## Zr12Co3Ni10Pd2Pt5 (P-3m1, No. 164)
ML-r²SCAN results
elastic stiffness constant C44: 50.3 GPa

## Pt3SnS (Pm-3m, No. 221)
ML-r²SCAN results
unscreened Drude plasma energy: 3.53 eV

## C12H34Cl2N4O2P2Mn (P-1)
ML-r²SCAN + SOC results
k-linear conduction-band spin-splitting coefficient: 0.0000 eV Å

## Cs3Tl2NpO6 (C2/m)
ML-r²SCAN + SOC results
k-linear conduction-band spin-splitting coefficient: 0.0000 eV Å

## Ca3La3Ta3AlCo2 (Cmmm, No. 65)
ML-r²SCAN results
interband contribution to ε2 at 1.25 eV: 28.1

## TeO2 (100) deposited on Lu2SiO5 (11-1)
ML-r²SCAN+rVV10 with HSE06 band edges results
barrier height for electrons going from Lu2SiO5 to TeO2: -1.72 eV

## Cs2Na2PdO4 (P1, No. 1)
ML-r²SCAN results
density-of-states mass md* for holes: 9.1 m0

## Y2Pd5B4 (C2/m, No. 12)
ML-r²SCAN results
elastic stiffness constant C44: 66.4 GPa

## Si3GeSe2S2 (Pm, No. 6), evaluated at temperature T = 300 K
ML-r²SCAN+rVV10 results
ω at 90% κph accumulation: 146 1/cm

## Ca2IrC (Immm)
ML-r²SCAN+rVV10 results
interband contribution to ε2 at 1.25 eV: 7.1

## Ca2N2Se (P-1, No. 2)
ML-r²SCAN results
estimated derivative of the smallest direct gap with respect to ln V: 0.54 eV

## Au4SnMg2Sb (I4/mmm, No. 139)
ML-r²SCAN+rVV10 results
lowest unscreened intraband plasma energy over electric-field directions: 6.23 eV

## Sc2SiO5 (P21/c)
ML-r²SCAN results
shear sound velocity: 4.42 km/s

## CsSbClF3 (I-42m)
ML-r²SCAN results
density-of-states mass md* for holes: 4.3 m0

## Ba2TiO4 (P21/c), interstitial Ti
ML-HSE06 results
remark: further charges may be stable
(+/0) level's depth below the conduction band minimum: 0.98 eV

## CaLaHf2Cu4 (P4/mmm, No. 123)
ML-r²SCAN results
ρλ figure of merit along the worst transport axis: 20.8 ×10⁻¹⁶ Ω m²

## film of Au (111) on Ba3P4 (010)
ML-r²SCAN+rVV10 with HSE06 band edges results
remark: this method failed a lab check
barrier height ΦBp: 0.45 eV

## MgSi2B12 (Pnma), interstitial H
ML-HSE06 results
remark: further charges may be stable
(+/0) level's depth below the conduction band minimum: 0.42 eV

## PdSnF3 (Cm)
ML-r²SCAN+rVV10 and r²SCAN results
position of the strongest infrared absorption band: 347 1/cm

## BaF2 (111) deposited on BaZrO3 (100)
ML-r²SCAN+rVV10 with HSE06 band edges results
barrier height for electrons going from BaZrO3 to BaF2: 1.32 eV

## Ba4Sr2Mg2Sc (Fm-3m, No. 225)
ML-r²SCAN results
wavelength of the dip in R(λ): 474 nm

## KCd3InSb3Se6Cl5 (I-4, No. 82)
ML-r²SCAN+rVV10 results
cohesive energy of the solid: 2.91 eV/atom

## V5Ag3Au2C10O30 (P-1), at 300 K
ML-r²SCAN+U results
constant-volume volumetric heat capacity ρc_v: 2.20 MJ/(m³ K)

## WVO2(PO4) (P21/c, No. 14), evaluated at temperature T = 300 K
ML-r²SCAN results
median mean free path (MFP) of heat-conducting phonons: 38 nm

## PtGe2Al8 (C2/m, No. 12)
ML-r²SCAN results
interband contribution to ε2 at 1.25 eV: 39.2

## LaCu2Ni2Pd5 (P4/mmm)
ML-r²SCAN results
interband contribution to ε2 at 0.75 eV: 49.1

## RbLi3(NH2)4 (I-4, No. 82)
ML-r²SCAN shifted to the HSE06 gap results
refractive index at 589 nm for light polarized along c: 1.61

## BaLa2Cu12 (R-3, No. 148)
ML-r²SCAN results
volume-normalized absorption cross section of a small nanosphere in water (400–700 nm): 21.1 μm²/μm³

## KNbOBr4 (C2, No. 5)
ML-r²SCAN + SOC results
conduction-band spin splitting: 3.8 meV

## Cr2TiO4 (C2/m, No. 12)
ML-r²SCAN+rVV10 results
vm: 4.50 km/s

## YbNb2CoSnPdAu (R-3m, No. 166)
ML-r²SCAN results
ρλ: 28.5 ×10⁻¹⁶ Ω m²

## LaSbF8 (P-1), at 300 K
ML-r²SCAN results
constant-volume volumetric heat capacity ρc_v: 2.30 MJ/(m³ K)